Rough figures, taken from calculations and perturbed at random.

Using approximate r2SCAN+rVV10 with HSE06 band edges, we find that the hole barrier from the lower sheet into the upper for WSi2N4 on BiTeCl (remark: unreliable, as it has next to no gap; this method failed a lab check: barrier for holes) is about -2.0 eV.
Turning to a bilayer with WSeS on top of WSeTe (remark: this method failed a lab check: barrier for holes), the approximate r2SCAN+rVV10 with HSE06 band edges hole barrier from the lower sheet into the upper amounts to about 1.61 eV.
System: a bilayer with PbI2 on top of WSeTe (remark: this method failed a lab check: barrier for holes); functional: approximate r2SCAN+rVV10 with HSE06 band edges; hole barrier from the lower sheet into the upper: about 2.4 eV.
Density functional theory with approximate r2SCAN+rVV10 with HSE06 band edges puts the hole barrier from the lower sheet into the upper for BiOCl on InOBr (remark: this method failed a lab check: barrier for holes) at about 0.21 eV.
Within approximate r2SCAN+rVV10 with HSE06 band edges, the hole barrier from the lower sheet into the upper for In2Se3-oct on GaTe (remark: this method failed a lab check: barrier for holes) comes to 0.70 eV.
Approximate r2SCAN+rVV10 with HSE06 band edges predicts the hole barrier from the lower sheet into the upper for a bilayer with WSi2N4 on top of SbI3 (remark: this method failed a lab check: barrier for holes) to be -0.9 eV.
In approximate r2SCAN+rVV10 with HSE06 band edges, the hole barrier from the lower sheet into the upper associated with a bilayer with CdCl2 on top of SnS (remark: this method failed a lab check: barrier for holes) is about 4.37 eV.
In this work, the hole barrier from the lower sheet into the upper for a bilayer with HfSe3 on top of BiITe (remark: this method failed a lab check: barrier for holes) at the approximate r2SCAN+rVV10 with HSE06 band edges level is -0.55 eV.
For GeI2 on MoTe2 (remark: this method failed a lab check: barrier for holes), approximate r2SCAN+rVV10 with HSE06 band edges gives the hole barrier from the lower sheet into the upper as about 1.24 eV.
Question: For a bilayer with BN on top of WTeSe (remark: this method failed a lab check: barrier for holes), what is the hole barrier from the lower sheet into the upper in approximate r2SCAN+rVV10 with HSE06 band edges? Answer: 1.08 eV.
Our approximate r2SCAN+rVV10 with HSE06 band edges estimate of the hole barrier from the lower sheet into the upper for a bilayer with MoTeSe on top of PtSSe (remark: this method failed a lab check: barrier for holes) is about -0.6 eV.
The hole barrier from the lower sheet into the upper obtained with approximate r2SCAN+rVV10 with HSE06 band edges for a bilayer with MoTeSe on top of PtTeS (remark: this method failed a lab check: barrier for holes) is -0.3 eV.
If approximate r2SCAN+rVV10 with HSE06 band edges is used for a bilayer with BiBrTe on top of In2Se3-tet (remark: this method failed a lab check: barrier for holes), the resulting hole barrier from the lower sheet into the upper is 0.49 eV.
Our approximate r2SCAN+rVV10 with HSE06 band edges estimate of the hole barrier from the lower sheet into the upper for a bilayer with HfSe2 on top of PtTeSe (remark: this method failed a lab check: barrier for holes) is about 0.61 eV.
For a system consisting of a bilayer with MgAl2S4 on top of MoSe2 (remark: this method failed a lab check: barrier for holes), the approximate r2SCAN+rVV10 with HSE06 band edges hole barrier from the lower sheet into the upper is 0.32 eV.
